Learned estimates of DFT results for real and hypothetical materials

We ran ML-r2SCAN meta-GGA on Na3Sc3PuS8 (R-3m, no. 166) and found that its effective mass of electrons is 8.0 m₀. When Mg3WO6 (R3, no. 146) is calculated with ML-r2SCAN meta-GGA, the effective mass of electrons is 3.0 m₀.